Task: estimate the ML-r2SCAN result for the (100) surface of BaSrC2(C2) in P-1.
Answer: predicted gap at face 1.66 eV

Q: What does ML-r2SCAN give for the (21-30) surface of ZnTe in P63mc?
A: The predicted gap at face is 1.86 eV.

Task: estimate the ML-r2SCAN result for the (103) surface of Mg3Ga7Ge3As13 in P21.
Answer: predicted gap at face 0.70 eV

Task: estimate the ML-r2SCAN+rVV10 result for the (110) surface of Ba9Y2S12 in C2/m.
Answer: predicted gap at face 2.20 eV

Task: estimate the ML-r2SCAN result for the (001) Sr2Bi2O2Se3 surface in C2/m, #12.
Answer: predicted gap at face 1.52 eV

Task: estimate the ML-r2SCAN result for the (10-11) AgScO2 surface in R-3m, #166.
Answer: predicted gap at face 1.99 eV

Q: What does ML-r2SCAN give for the (110) surface of Ba2MnO3 in Immm?
A: The predicted gap at face is 1.34 eV.

Task: estimate the ML-r2SCAN result for the (110) LiBaAl3N4 surface in P-1, #2.
Answer: predicted gap at face 2.05 eV